Approximate values from a learned model for known or invented materials (not first-principles results)

| formula | space group | case | theory | result |
|---|---|---|---|---|
| CuHo3GeS7 | P6_3 | 300 K | ML-r²SCAN | lattice thermal conductivity κ_l in the absence of isotopic disorder 1.79 W/m·K |
| Ra2SnTeO6 | P3m1 | temperature: 300 | ML-r²SCAN | isotropic average of the lattice thermal conductivity tensor at 300 K without isotopic disorder (phonon Boltzmann equation, r2SCAN meta-GGA) 2.08 W/m·K |
| BiGaTe3Se3 | P2_1/m | 300 K | ML-r2SCAN+rVV10 | lattice thermal conductivity κ_l in the absence of isotopic disorder 0.74 W/m·K |
| AlScNiS4 | P2/c | - | ML-r2SCAN+rVV10 | isotropic average of the lattice thermal conductivity tensor at 300 K without isotopic disorder (phonon Boltzmann equation, r2SCAN meta-GGA) 6.6 W/m·K |
| Ni3Fe2Mg3O8 | P-1 | 300 K | ML-r2SCAN+U | lattice thermal conductivity κ_l in the absence of isotopic disorder 13.4 W/m·K |
| CaAlSiH | P3m1 | at 300 K | ML-r²SCAN | lattice thermal conductivity κ_l in the absence of isotopic disorder 7.9 W/m·K |
| CdCsI3 | C2/m | 300 K | ML-r2SCAN+rVV10 | lattice thermal conductivity κ_l in the absence of isotopic disorder 0.240 W/m·K |
| La3B2N5 | P2_1/c | 300 K | ML-r²SCAN | lattice thermal conductivity κ_l in the absence of isotopic disorder 2.76 W/m·K |
| SnB3O6 | P2 | - | ML-r²SCAN | isotropic average of the lattice thermal conductivity tensor at 300 K without isotopic disorder (phonon Boltzmann equation, r2SCAN meta-GGA) 2.94 W/m·K |
| Y7Cu16Sc8GaTe32 | Cm | - | ML-r2SCAN+rVV10 | isotropic average of the lattice thermal conductivity tensor at 300 K without isotopic disorder (phonon Boltzmann equation, r2SCAN meta-GGA) 1.45 W/m·K |
| Ba2Na5Si6As9P2 | Cmc21 | temperature: 300 | ML-r2SCAN+rVV10 | isotropic average of the lattice thermal conductivity tensor at 300 K without isotopic disorder (phonon Boltzmann equation, r2SCAN meta-GGA) 0.69 W/m·K |
| AcNa2KO3 | P2_1 | 300 K | ML-r²SCAN | lattice thermal conductivity κ_l in the absence of isotopic disorder 1.95 W/m·K |